# Estimates from a network trained on simulations for known or invented materials

Task: estimate the ML model of the study of a defect (r²SCAN+rVV10, against HSE06's band edges) result for C on Bi's site in SrCaMgBi2 (Cmc21) (remark: further charges may be stable).
Answer: defect formation energy (DFE) with E$_{F}$ at the center of the band gap, under defect-favoring growth conditions 2.3 eV

Q: What does an ML model of the study of a defect (r²SCAN+rVV10, against HSE06's band edges) give for hydrogen in an interstitial position in Na$_{9}$Ag$_{3}$P$_{4}$ (I$\bar{4}$2m, No. 121) (remark: further charges may be stable)?
A: The defect formation energy (DFE) with E$_{F}$ at the center of the band gap, under defect-favoring growth conditions is 1.0 eV.

Task: estimate the ML-r²SCAN with HSE06 band edges result for Zr on Ag's site in Ag2In2Se3S (C2) (in the growth that favours it most) (remark: further charges may be stable).
Answer: E$_{form}$ (E$_{F}$ at midgap) 2.2 eV

Task: estimate the ML-r²SCAN with HSE06 band edges result for tungsten on the silver site in AgScSe$_{2}$ (P$\bar{3}$m1, No. 164) (in the growth that favours it most) (remark: further charges may be stable).
Answer: E$_{form}$ (E$_{F}$ at midgap) 3.0 eV

Task: estimate the ML-r²SCAN with HSE06 band edges result for Cl on O's site in SnTaO4 (P2/c) (in the growth that favours it most) (remark: further charges may be stable).
Answer: E$_{form}$ (E$_{F}$ at midgap) 1.9 eV

Task: estimate the ML model of the study of a defect (r²SCAN+rVV10, against HSE06's band edges) result for hydrogen in an interstitial position in Na$_{2}$Mo$_{2}$S$_{3}$ (P$\bar{1}$, No. 2) (remark: further charges may be stable).
Answer: defect formation energy (DFE) with E$_{F}$ at the center of the band gap, under defect-favoring growth conditions 1.6 eV

Q: What does ML-r²SCAN with HSE06 band edges give for sulfur on the nitrogen site in Al$_{7}$ScN$_{8}$ (Cm, No. 8) (in the growth that favours it most) (remark: further charges may be stable)?
A: The E$_{form}$ (E$_{F}$ at midgap) is 0.8 eV.

Q: What does an ML model of the study of a defect (r²SCAN+rVV10, against HSE06's band edges) give for hydrogen in an interstitial position in BeSc$_{2}$Te$_{4}$ (Pnma, No. 62) (remark: further charges may be stable)?
A: The defect formation energy (DFE) with E$_{F}$ at the center of the band gap, under defect-favoring growth conditions is 1.7 eV.